Surrogate-model predictions

[surrogate r2SCAN+rVV10] rhombohedral CaGa₂As₂(101̄4)/tetragonal BaTiO₃(100) interface: work of separation = 1.2 J/m²
[surrogate r2SCAN+rVV10] Imm2 Cu2GeTe3(121) on P213 CoSi(110): work of separation = 1.4 J/m²
[surrogate r2SCAN+rVV10] Fm-3m Ca(111) on Cmcm AgCuS(100) (remark: this method failed a lab check: work of separation): work of separation = 2.2 J/m²
[surrogate r2SCAN+rVV10] I-43d Cu15Si4(110) on P6222 TaGe2(10-10): work of separation = 3.1 J/m²
[surrogate r2SCAN+rVV10] tetragonal TaAs(001)/C49 ZrSi₂(010) interface: work of separation = 4 J/m²
[surrogate r2SCAN+rVV10] Pm-3m Ni3Si(100) on C2/m TaAs2(20-1): work of separation = 3.6 J/m²
[surrogate r2SCAN+rVV10] cubic RbGeI₃(100)/orthorhombic FeSe₂(101) interface: work of separation = 0.4 J/m²
[surrogate r2SCAN+rVV10] hexagonal Sc₅Si₃(101̄0)/cubic CdTe(110) interface (remark: this method failed a lab check: work of separation): work of separation = 1.5 J/m²
[surrogate r2SCAN+rVV10] C49 ZrSi₂(021)/tetragonal Pb₂ZrTiO₆(100) [perovskite (110)] interface (remark: this method failed a lab check: work of separation): work of separation = 1.7 J/m²
[surrogate r2SCAN+rVV10] tetragonal PdHg(111)/monoclinic Pt₃Si(111̄) interface: work of separation = 2.7 J/m²
[surrogate r2SCAN+rVV10] Fm-3m BaF2(110) on P21/c Ba2TiO4(10-1): work of separation = 0.8 J/m²
[surrogate r2SCAN+rVV10] fcc Pd(100)/cubic GaP(100) interface (remark: this method failed a lab check: work of separation): work of separation = 3.7 J/m²
[surrogate r2SCAN+rVV10] fluorite ThO₂(111)/cubic ZnSe(111)A interface: work of separation = 0.9 J/m²
[surrogate r2SCAN+rVV10] hexagonal Mo₂GaC(101̄0)/trigonal Ag₂F(011̄1) interface: work of separation = 1.3 J/m²
[surrogate r2SCAN+rVV10] hexagonal Mo₂GaC(0001)/rhombohedral Ba₃Nb₂O₈(0001) interface (remark: this method failed a lab check: work of separation): work of separation = 0.5 J/m²
[surrogate r2SCAN+rVV10] P4/mmm TaRu(111) on Fd-3m HfW2(100): work of separation = 5.6 J/m²
[surrogate r2SCAN+rVV10] cubic LaAlO₃(110)/olivine-type Ca₂GeO₄(010) interface: work of separation = 1.6 J/m²
[surrogate r2SCAN+rVV10] cubic CdSe(100)/tetragonal Bi₂O₂Se(101) interface: work of separation = 0.7 J/m²
[surrogate r2SCAN+rVV10] cubic BaNbO₃(100)/cubic SrTiO₃(100) interface (remark: this method failed a lab check: work of separation): work of separation = 3 J/m²
[surrogate r2SCAN+rVV10] hexagonal Co(101̄0)/tetragonal HfSiS(001) interface: work of separation = 1.8 J/m²
[surrogate r2SCAN+rVV10] Fm-3m ScB12(111) on Fm-3m Ag(111): work of separation = 2.3 J/m²
[surrogate r2SCAN+rVV10] C15 NdMg₂(110)/hcp Lu(0001) interface: work of separation = 2.2 J/m²
[surrogate r2SCAN+rVV10] zinc-blende AlSb(100)/rhombohedral KLaS₂(101̄4) interface: work of separation = 0.8 J/m²
[surrogate r2SCAN+rVV10] orthorhombic Pt₂Ge₃(100)/monoclinic Zn₂V₂O₇(021) interface (remark: this method failed a lab check: work of separation): work of separation = 1.2 J/m²